Q: What does ML-r²SCAN+U give for IrMo3O12 (space group C2/m)?
A: The magnetisation is 0.003 T.

Q: What does ML-r²SCAN+U+rVV10 give for Mn4CuAg3O11 (space group Cm)?
A: The magnetisation is 0.537 T.

Task: estimate the ML-GGA-PBEsol result for Al8Ga15IrO32 (space group R-3m).
Answer: magnetisation 0.012 T

Q: What does ML-HSE give for LiSr7Cu8O16 (space group Cm)?
A: The magnetisation is 0.005 T.